Estimates, from a fitted model

Columns: ML-estimated longitudinal velocity [km/s]; ML-estimated thermal conductivity κ [W m⁻¹ K⁻¹]; ML-estimated characteristic Debye temperature [kelvin]
RhLiS2 | 5.3 4.69 371
Ba2Mn3P4H2O16 [P21/c] | 5.1 1.66 397
MgBe2ZnSiN4 | 9 5.9 785
Hf2Tl2Au | 3.4 10.6 206
SeIr3 | 4.2 10.6 258
LaP30Au3 | 4.5 2.89 313
SrZrSb | 4.2 7.6 233
SrEuTi4N7 | 7.6 4.28 558